Machine-learning estimates, not calculations

estimated r2SCAN+rVV10 run on cubic ZrO₂(110) with a 1:2 ordered perovskite Ba₃MgNb₂O₉(112̄0) overlayer finished: interfacial work of separation = 1.4 J m⁻²
estimated r2SCAN+rVV10 run on hexagonal NiAs(101̄0) with a cubic TmAu(100) overlayer finished: interfacial work of separation = 2.9 J m⁻²
estimated r2SCAN+rVV10 run on Pb(001)–GaN(112̄0) interface (remark: this method failed its lab check) finished: interfacial work of separation = 0.8 J m⁻²
estimated r2SCAN+rVV10 run on monoclinic Nb₂Se(001) with a 3C-Ag(100) overlayer finished: interfacial work of separation = 1.3 J m⁻²
estimated r2SCAN+rVV10 run on 1:2 ordered perovskite Ba₃MgNb₂O₉(112̄0) with a cubic Ge(110) overlayer finished: interfacial work of separation = 1.1 J m⁻²
estimated r2SCAN+rVV10 run on inverse perovskite Ti₃InN(111) with a tetragonal Pt₂Si(101) overlayer finished: interfacial work of separation = 3.7 J m⁻²
estimated r2SCAN+rVV10 run on orthorhombic Sr₂Nb₂O₇(010) with an orthorhombic Pd₂B(101) overlayer (remark: this method failed a lab check: work of separation) finished: interfacial work of separation = 0.6 J m⁻²
estimated r2SCAN+rVV10 run on Fm-3m Be2C(111) on P-3m1 PtS2(0001) finished: interfacial work of separation = 0.6 J m⁻²
estimated r2SCAN+rVV10 run on tetragonal MnIr(112) with a hexagonal Ti₂GaC(101̄0) overlayer finished: interfacial work of separation = 3.2 J m⁻²
estimated r2SCAN+rVV10 run on wurtzite-derived Zn₂PN₃(100) with an orthorhombic Cu₂GeTe₃(121) overlayer (remark: this method failed a lab check: work of separation) finished: interfacial work of separation = 0.7 J m⁻²
estimated r2SCAN+rVV10 run on Pt(001)–Li₃PO₄(010) interface (remark: this method failed a lab check: a work of adhesion's change between two substrates) finished: interfacial work of separation = 0.8 J m⁻²
estimated r2SCAN+rVV10 run on I4/mcm CoSn2(101) on P42/n Nb3Si(100) finished: interfacial work of separation = 2.6 J m⁻²
estimated r2SCAN+rVV10 run on A15 Nb₃Au(110) with a H-phase Ti₂AlN(0001) overlayer finished: interfacial work of separation = 4.5 J m⁻²
estimated r2SCAN+rVV10 run on orthorhombic perovskite KNbO₃(100) with a CsCl-type YbPd(110) overlayer (remark: this method failed a lab check: work of separation) finished: interfacial work of separation = 0.7 J m⁻²
estimated r2SCAN+rVV10 run on Fm-3m AgBr(110) on R3c BiFeO3(11-20) finished: interfacial work of separation = 1 J m⁻²
estimated r2SCAN+rVV10 run on I4/m XeIF7(001) on Cmce Bi2TeO6(010) finished: interfacial work of separation = 0.4 J m⁻²